{"formula": "PdSr2H4", "sg": "#14", "xc": "ML-r2SCAN+rVV10", "bulk modulus B [GPa]": 44}